Within ML-r2SCAN+rVV10 with HSE06 band edges, the Al(100)/ML MoSSe (S side down) contact (remark: this method failed a lab check) is found to have a Schottky barrier to the conduction band of 0.4 eV.
the Ni(100)/ML phosphorene contact was studied in ML-r2SCAN+rVV10 with HSE06 band edges (remark: this method failed a lab check), where its Schottky barrier to the conduction band equals 0.5 eV.
Within ML-r2SCAN+rVV10 with HSE06 band edges, the Cd(101̄0)/ML InSe contact (remark: this method failed a lab check) is found to have a Schottky barrier to the conduction band of 0.1 eV.
Within ML-r2SCAN+rVV10 with HSE06 band edges, the Y(101̄0)/ML BiOI contact (remark: this method failed a lab check) is found to have a Schottky barrier to the conduction band of -0.7 eV.
Within ML-r2SCAN+rVV10 with HSE06 band edges, the HfTe₂/ML GaS contact (remark: this method failed a lab check) is found to have a Schottky barrier to the conduction band of 1.3 eV.
Within ML-r2SCAN+rVV10 with HSE06 band edges, monolayer SnSe2 on RuAl(110) (remark: this method failed a lab check) is found to have a Schottky barrier to the conduction band of 0.3 eV.
the NiSi₂(111)/ML HfS₂ contact was studied in ML-r2SCAN+rVV10 with HSE06 band edges (remark: this method failed a lab check), where its Schottky barrier to the conduction band equals 0.3 eV.
Within ML-r2SCAN+rVV10 with HSE06 band edges, the Pd(111)/ML MoS₂ contact (remark: this method failed a lab check) is found to have a Schottky barrier to the conduction band of 0.9 eV.
monolayer MoSSe (Se side down) on In(101) was studied in ML-r2SCAN+rVV10 with HSE06 band edges (remark: this method failed a lab check), where its Schottky barrier to the conduction band equals 0.5 eV.
Within ML-r2SCAN+rVV10 with HSE06 band edges, the Os(101̄0)/ML WSi₂N₄ contact (remark: this method failed a lab check) is found to have a Schottky barrier to the conduction band of 1.1 eV.
Within ML-r2SCAN+rVV10 with HSE06 band edges, monolayer ZrS2 on NbC(100) (remark: this method failed a lab check) is found to have a Schottky barrier to the conduction band of 0.3 eV.
the Re(101̄0)/ML SnSe contact was studied in ML-r2SCAN+rVV10 with HSE06 band edges (remark: this method failed a lab check), where its Schottky barrier to the conduction band equals 0.6 eV.
Within ML-r2SCAN+rVV10 with HSE06 band edges, monolayer PtTe2 on Zn(0001) (remark: this method failed a lab check) is found to have a Schottky barrier to the conduction band of 0.6 eV.
monolayer MoSe2 on Tl(0001) was studied in ML-r2SCAN+rVV10 with HSE06 band edges (remark: this method failed a lab check), where its Schottky barrier to the conduction band equals 0.4 eV.
the AuAl₂(111)/ML PtSe₂ contact was studied in ML-r2SCAN+rVV10 with HSE06 band edges (remark: this method failed a lab check), where its Schottky barrier to the conduction band equals 0.9 eV.
the ZrSiTe/ML ZrS₃ contact was studied in ML-r2SCAN+rVV10 with HSE06 band edges (remark: this method failed a lab check), where its Schottky barrier to the conduction band equals 0.3 eV.
the WSi₂(110)/ML PtSe₂ contact was studied in ML-r2SCAN+rVV10 with HSE06 band edges (remark: this method failed a lab check), where its Schottky barrier to the conduction band equals 0.9 eV.
monolayer WS2 on NiSi2(110) was studied in ML-r2SCAN+rVV10 with HSE06 band edges (remark: this method failed a lab check), where its Schottky barrier to the conduction band equals 1.0 eV.
Within ML-r2SCAN+rVV10 with HSE06 band edges, the VN(100)/ML MoSi₂N₄ contact (remark: this method failed a lab check) is found to have a Schottky barrier to the conduction band of 0.2 eV.
monolayer h-BN on NiTe2 was studied in ML-r2SCAN+rVV10 with HSE06 band edges (remark: this method failed a lab check), where its Schottky barrier to the conduction band equals 3.4 eV.
Within ML-r2SCAN+rVV10 with HSE06 band edges, the NiSi₂(110)/ML Bi₂Se₃ contact (remark: this method failed a lab check) is found to have a Schottky barrier to the conduction band of -0.7 eV.
Within ML-r2SCAN+rVV10 with HSE06 band edges, monolayer GeS on Pd(100) (remark: this method failed a lab check) is found to have a Schottky barrier to the conduction band of 1.0 eV.
the MoSi₂(110)/ML ZrSe₃ contact was studied in ML-r2SCAN+rVV10 with HSE06 band edges (remark: this method failed a lab check), where its Schottky barrier to the conduction band equals 0.3 eV.
monolayer antimonene on Ru(11-20) was studied in ML-r2SCAN+rVV10 with HSE06 band edges (remark: this method failed a lab check), where its Schottky barrier to the conduction band equals 1.0 eV.